Estimates from a network trained on simulations for real and hypothetical materials (not first-principles results):

With ML-r²SCAN+rVV10, we obtain for AuLuSi in F-43m a mean lattice thermal conductivity with one isotope of each element at 300 K by the Boltzmann equation in r2SCAN of 9.5 W/(m K).